These notes report only estimates from a machine-learned model of what the named methods would give, not calculations or measurements. Some random noise has been added.

For Cd (0001) deposited over Mg at 1/4 monolayer coverage on B-terminated ScB2 (11-21) (remark: not checked against measurements), the ML-estimated r2SCAN relaxed adhesion energy (work per area to split the interface, minimized over which surface keeps the impurity) is 1.2 J/m^2.
The ML-estimated r²SCAN+rVV10 relaxed work of separation (impurity left on the energetically preferred surface) for the interface between Ca (001) and ReB2 (11-20) containing 4.5e14 atoms/cm² of Zr (remark: this method has passed no lab check, and failed one on pairs that react) is 2.6 J/m^2.
At the ML-estimated r²SCAN+rVV10 level, the interfacial work of separation (both surfaces relaxed, impurity retained by the one that binds it more strongly) for the Os (0001)/MoN (0001) interface after the addition of 8.2 atoms of H per square nanometre (remark: this method has passed no lab check, and failed one on pairs that react) is 2.41 J/m^2.
The separation energy per unit area (after relaxation, impurity kept on the side that minimizes the energy) that ML-estimated r2SCAN assigns to Fe (110) bonded to BaO-terminated BaTiO3 (001) with 0.60 ML of Ti in between (remark: not checked against measurements) is about 1.10 J/m^2.
The relaxed adhesion energy (work per area to split the interface, minimized over which surface keeps the impurity) obtained with ML-estimated r²SCAN+rVV10 for Ag (001) on MgF2 (110) with an amount of F equivalent to 0.92 ML trapped beneath the film (remark: this method failed a lab check: a work of adhesion's change between two substrates) is 1.20 J/m^2.
The predicted work of separation (relaxed, with the impurity staying on whichever surface gives the lower energy) for the Al (001)/TaSi2 (11-21) boundary decorated with Si at a dose of 6.1e14 cm^-2 (remark: not checked against measurements), using ML-estimated r2SCAN, is 1.52 J/m^2.
Method: ML-estimated r2SCAN; property: relaxed separation work (lower of the values for leaving the impurity on the film or on the substrate); structure: the NiAl (110)/ZrC (001) interface with N impurities at 8.3e14 cm⁻² (remark: not checked against measurements); value: 1.7 J/m^2.
The relaxed separation work for the interface between Cd (0001) and LiNbO3 (11-20) containing Al impurities at 1.3e15 cm⁻² (remark: this method failed a lab check: a work of adhesion's change between two substrates), according to ML-estimated r²SCAN+rVV10, is 0.9 J/m^2.
Note on an interface holding 12.2 atoms/nm² of Mn between TiN (001) and WSi2 (001) (remark: not checked against measurements): work of separation with ML-estimated r2SCAN is about 3.45 J/m^2.
